These calculated values have been blurred a little, so none is exact

When S migration by the interstitial mechanism in SiC (space group F-43m) (3C, charge 0) is calculated with approximate r2SCAN (remark: r2SCAN's barrier changed by +0.32 eV from the smaller supercell to the larger, so it may not be converged in the cell's size), the hopping barrier for long-range diffusion (in all three dimensions) is 1.1 eV.